{"formula": "Si-Ta-O-N glass (cation ratio Si:Ta = 71:29, N/(N+O) = 0.4)", "xc": "ML-hybrid DFT (HSE06)", "remark": "a learned potential made the glass", "estimated band gap including tail states [eV]": 3.23}
{"formula": "TiRuHgPt", "sg": "Pmmm", "xc": "ML-DFT (r2SCAN)", "bulk modulus B [GPa]": 198}